Throughout this document, values are a machine-learned model's estimates of what the named functional would produce, not calculations or measurements. Some random noise has been added.

The entry for a complex of a substitutional indium impurity at the gallium site and a chlorine interstitial (In_{Ga}–Cl_{i}) in wurtzite GaN records the ML-predicted HSE06 hybrid DFT pairing energy (energy released on pairing) for neutral defects as 0.88 eV.
For the separation energy per unit area (after relaxation, impurity kept on the side that minimizes the energy) for the Pd(001)-on-Y2O3(110) interface carrying Ti at an areal density of 13.9 nm^-2 (remark: not checked against measurements), the ML-predicted r2SCAN meta-GGA value is about 2.36 J/m2.
Here the interstitial detachment energy (cost of moving the added interstitial far from the cluster, all species neutral) for a single Fe interstitial attached to a vacant site bordered by one Zn in substitutional positions in diamond-cubic germanium is given by ML-predicted HSE06 hybrid DFT as 3.17 eV.
For reference, the ML-predicted r2SCAN+rVV10 relaxed interfacial work of separation for the Al3Sc(111)/WSi2(001) interface after the addition of F at a dose of 4.9e14 cm^-2 (remark: this method has passed no lab check, and failed one on pairs that react) is 1.27 J/m2.
ML-predicted HSE06 hybrid DFT | a monovacancy with one In and three Se substituted in its first shell in diamond cubic Si (Fd-3m) | total binding energy (fully separated minus clustered, neutral charge states throughout) | 9.6 eV
As for a layer of Y(0001) on a substrate of polar orthorhombic hafnia-type HfO2(210) with H at a dose of 3.5e14 cm^-2 sandwiched between them (remark: not checked against measurements), the work of separation after relaxation with ML-predicted r2SCAN meta-GGA comes out at about 2.0 J/m2.
ML-predicted HSE06 hybrid DFT predicts the complex binding energy for neutral pair from neutral constituents (energy cost of separating the pair) for the Fe$_\text{i}$–N$_\text{Ge}$ complex in α-Ge to be 2.9 eV.
Based on ML-predicted HSE06 hybrid DFT, the binding energy E_b (isolated defects minus complex) for neutral pair from neutral constituents for a S–vacancy defect pair (Sᵢ–V(O)) in wurtzite BeO is estimated at about 10.60 eV.
In ML-predicted HSE06 hybrid DFT, the pairing energy for neutral defects (> 0 is attractive) associated with substitutional silver paired with substitutional calcium in diamond (C) is 2.1 eV.
Within ML-predicted r2SCAN+rVV10, the relaxed separation energy per unit area for the Re(0001)/MgWO4(-111) interface after the addition of Si impurities at 9.0e14 cm⁻² (remark: this method failed a lab check: a work of adhesion's change between two substrates) comes to 1.34 J/m2.
We consider a substitutional Mn atom paired with a substitutional Ru atom (MnGe–RuGe) in diamond-cubic Ge, for which the ML-predicted HSE06 hybrid DFT pair binding energy (neutral defects, isolated defects minus complex) is 1.1 eV.
The association energy (neutral defects, energy released on pairing) that ML-predicted HSE06 hybrid DFT assigns to a vacancy of Si next to Cu on Ge's site in zinc-blende SiGe (F-43m, an ordered alloy) is 0.94 eV.
This section concerns a Zn interstitial paired with substitutional Be in Si, whose pairing energy (neutral pair from neutral constituents, energy cost of separating the pair) in ML-predicted HSE06 hybrid DFT is about 2.64 eV.
